Machine-learning estimates, not calculations

1. diamond cubic Si (space group Fd-3m), interstitial Ni next to interstitial O: ML-hybrid DFT (HSE06) binding energy (positive if they attract) (Fermi level at the valence band's top) 0.36 eV
2. beta-gallium(III) oxide, Al–K complex (Al_Ga–Kᵢ): surrogate hybrid DFT (HSE06) binding energy (positive if they attract) (Al_Ga(0) + K_i(+1) → Al_Ga–K_i(+1)) 0.07 eV
3. 4H-silicon carbide, F–K complex (F_C–K_C): estimated hybrid DFT (HSE06) binding energy (positive if they attract) (Fermi level at mid-gap) 3.39 eV
4. alpha-Al2O3 (space group R-3c), Na on Al's site next to interstitial F: estimated hybrid DFT (HSE06) binding energy (positive if they attract) (Na_Al(-2) + F_i(0) → Na_Al–F_i(-2)) 0.9 eV
5. wurtzite gallium nitride (space group #186), Zn–O complex (Zn_Ga–Oᵢ): surrogate hybrid DFT (HSE06) binding energy (positive if they attract) (Zn_Ga(0) + O_i(+1) → Zn_Ga–O_i(+1)) 0.96 eV
6. monoclinic hafnia, Y–O complex (Y_Hf–Oᵢ): ML-predicted hybrid DFT (HSE06) binding energy (positive if they attract) (between neutral defects) 1.08 eV
7. monoclinic zirconium dioxide, Ca–vacancy complex (Ca_Zr–V_Zr): ML-estimated hybrid DFT (HSE06) binding energy (positive if they attract) (between neutral defects) 1.23 eV
8. alpha-quartz SiO2 (space group P3221), Be on Si's site next to S on O's site: estimated hybrid DFT (HSE06) binding energy (positive if they attract) (Fermi level at mid-gap) 1.55 eV